Within ML-r2SCAN, BaCuGa (Immm) is found to have a Drude plasma frequency of 3.20 eV.

Within ML-r2SCAN, AgPdTe (F-43m) is found to have a Drude plasma frequency of 5.33 eV.